A fitted model's guesses (not simulated directly)

With ML-r²SCAN, we obtain for the (113) face of Mg<sub>2</sub>PtAg intermetallic [P4/mmm] an E<sub>vac</sub> − E<sub>F</sub> of 3.93 eV.
With ML-r²SCAN, we obtain for the (31-2) face of LaIr<sub>7</sub> intermetallic [Cm] an E<sub>vac</sub> − E<sub>F</sub> of 4.39 eV.